1. In0.8125Ga0.1875As0.375P0.625/In0.0625Al0.9375As heterojunction on GaAs(001): ML-HSE06+SOC (remark: this method failed a lab check) hole barrier from the first layer into the second 0.39 eV
2. Li2YBiTe (P-3m1): ML-r2SCAN (remark: without LO-TO splitting) highest zone-center phonon frequency 339 cm⁻¹
3. In0.375Ga0.625As0.8125Sb0.1875/InAs on InAs(110): ML-HSE06+SOC (remark: this method failed a lab check) hole barrier from the first layer into the second 0.29 eV
4. LaPS4 (C2/m): ML-r2SCAN+rVV10 estimated band gap 2.34 eV
5. K2TiOF5 (Cmcm): ML-r2SCAN+U and HSE06 static dielectric constant 7.7
6. W5Mo4Fe (P-3m1), (0001) surface plane: ML-r2SCAN work function 4.27 eV
7. film of Mg (0001) on LiTaO3 (10−10): ML-r2SCAN+rVV10 with HSE06 band edges electron barrier 0.51 eV
8. elpasolite Rb2NaErF6: ML-HSE06 formation energy -3.48 eV per atom